Machine-learning estimates, not calculations

Crystal, Symmetry, System, Functional, Remark, Result
ZnO, P63mc, "B migration by the interstitial mechanism, wurtzite, charge -1", ML-r²SCAN, -, migration barrier 1.34 eV
hexagonal La2O3, P-3m1, Cl on O's site next to Na on La's site, estimated HSE06, -, E_b for Cl_O⁺ + Na_La⁰ → (Cl_O–Na_La)⁺ (positive if bound) 1.07 eV
rutile SnO2, P42/mnm, "interstitial Ta (Ta_i) diffusion, +2 charge state", surrogate r²SCAN, -, migration barrier 1.46 eV
antiferrodistortive TiSrO3, -, defect pair of a Zn atom occupying a Ti lattice site and a Be interstitial, ML-HSE06, -, E_b for Zn_Ti⁰ + Be_i²⁺ → (Zn_Ti–Be_i)²⁺ (positive if bound) 0.33 eV
sphalerite (ZnS), -, defect pair of an Y atom occupying a Zn lattice site and a F interstitial, ML-HSE06, shallow levels aren't counted, (+/0) level relative to the valence band maximum 0.07 eV
4H-SiC, -, defect pair of a Ge atom occupying a Si lattice site and a Na interstitial, estimated HSE06, -, E_b for Ge_Si⁰ + Na_i⁺ → (Ge_Si–Na_i)⁺ (positive if bound) 0.09 eV
rock-salt ZrN, Fm-3m, diffusion of the Pd_Zr-v_Zr complex, ML-estimated r²SCAN, -, migration barrier 3.22 eV
HfO2, Pca21, Ba on Hf's site next to a vacancy of Hf, surrogate HSE06, -, E_b for Ba_Hf²⁻ + v_Hf⁰ → (Ba_Hf–v_Hf)²⁻ (positive if bound) 1.96 eV
ZrHfO4, Pc, "defect pair of a Br atom occupying an O lattice site and a Ta atom occupying a Hf lattice site, an ordered alloy", surrogate HSE06, -, E_b for neutral pair from neutral constituents (positive if bound) 0.79 eV
wurtzite GaN, P63mc, C on Ga's site next to interstitial K, surrogate HSE06, -, E_b for neutral pair from neutral constituents (positive if bound) 1.05 eV
ZnSe, F-43m, "Ta migration by the interstitial mechanism, zinc-blende, charge +1", ML-estimated r²SCAN, -, migration barrier 1.29 eV
rhombohedral AlLaO3, -, defect pair of a Mn atom occupying an Al lattice site and a Na atom occupying a La lattice site, ML-HSE06, shallow levels aren't counted, (2−/3−) level relative to the valence band maximum 3.1 eV
bulk 2H-WS2, P63/mmc, "interstitial Br (Br_i) diffusion, -1 charge state", surrogate r²SCAN, -, migration barrier 1.04 eV
zinc-blende GaSb, -, defect pair of an As atom occupying a Sb lattice site and an O atom occupying a Sb lattice site, ML-HSE06, shallow levels aren't counted, (+/−) level relative to the valence band maximum 0.38 eV
wurtzite BeO, P63mc, "interstitial Ti (Ti_i) diffusion, +2 charge state", ML-HSE06, -, migration barrier 1.5 eV
zinc-blende GaAs, -, defect pair of a Mn interstitial and a Mn interstitial, ML-HSE06, -, E_b for neutral pair from neutral constituents (positive if bound) 0.65 eV
zinc-blende CdTe, F-43m, "interstitial P (P_i) diffusion, +1 charge state", surrogate HSE06, -, migration barrier 0.67 eV
In2O3, Ia-3, "Ta migration by the interstitial mechanism, bixbyite, charge +4", ML-estimated r²SCAN, -, migration barrier 1.73 eV
monoclinic ZrO2, P21/c, Ga on Zr's site next to interstitial Li, ML-predicted HSE06, -, E_b for Ga_Zr⁻ + Li_i⁺ → (Ga_Zr–Li_i)⁰ (positive if bound) 0.84 eV
α-Al2O3, R-3c, S on O's site next to Zn on Al's site, surrogate HSE06, shallow levels aren't counted, (+/0) level relative to the valence band maximum 2.07 eV
diamond-cubic Si, Fd-3m, "diffusion of the Br_Si-v_Si complex, -1 charge state", estimated HSE06, -, migration barrier 1.82 eV
low quartz (SiO2), -, defect pair of a P atom occupying a Si lattice site and a Na interstitial, ML-predicted HSE06, -, E_b for P_Si⁻ + Na_i⁺ → (P_Si–Na_i)⁰ (positive if bound) 1.98 eV
bixbyite Sc2O3, -, defect pair of a Si atom occupying a Sc lattice site and an Y atom occupying a Sc lattice site, ML-predicted HSE06, -, "E_b for n-type limit, E_F = E_c (positive if bound) 0.31 eV"
wurtzite AlN, P63mc, defect pair of a Ta atom occupying an Al lattice site and a Be interstitial, estimated HSE06, -, E_b for Ta_Al²⁺ + Be_i⁰ → (Ta_Al–Be_i)²⁺ (positive if bound) 0.96 eV
rhombohedral YOF, R-3m, "interstitial vanadium diffusion, +5 charge state", ML-predicted r²SCAN, -, migration barrier 2.13 eV
cuprite Cu2O, -, defect pair of a Cl atom occupying an O lattice site and a Li interstitial, ML-HSE06, -, E_b for neutral pair from neutral constituents (positive if bound) 1.35 eV
zircon-type ZrSiO4, I41/amd, "interstitial Bi (Bi_i) diffusion, +5 charge state", estimated r²SCAN, -, migration barrier 1.71 eV
anatase TiO2, I41/amd, In on Ti's site next to Zr on Ti's site, surrogate HSE06, shallow levels aren't counted, (+/0) level's depth below the conduction band minimum 2.94 eV
2H-MoS2, -, defect pair of a Na atom occupying a Mo lattice site and a Si atom occupying a S lattice site, ML-estimated HSE06, -, "E_b for p-type limit, E_F = E_v (positive if bound) 2.37 eV"
Si2N2O, Cmc21, Hf on Si's site next to P on N's site, estimated HSE06, -, E_b for Hf_Si⁰ + P_N²⁺ + h⁺ → (Hf_Si–P_N)³⁺ (positive if bound) 1.4 eV
InGaZnO4, P2/m, "As on Zn's site next to Ta on Ga's site, an ordered alloy", ML-estimated HSE06, -, E_b for E_F = E_v + E_g/2 (positive if bound) -0.93 eV
β-Si3N4, P63/m, defect pair of a Be atom occupying a Si lattice site and a Ga atom occupying a N lattice site, ML-estimated HSE06, shallow levels aren't counted, (−/2−) level relative to the valence band maximum 3.84 eV